Neural-network predictions for real and hypothetical materials (not calculations)

| crystal | space group | method | result |
|---|---|---|---|
| mercury beryllium zinc sulfide (Hg2BeZnS4) | I-42m | ML-HSE06, on the structure from r²SCAN+rVV10 | HSE06 electronic dielectric constant 6.26 |
| Ti2RuO6 | P42/mnm | ML-r²SCAN, with HSE06's ε∞ | static k value 97 |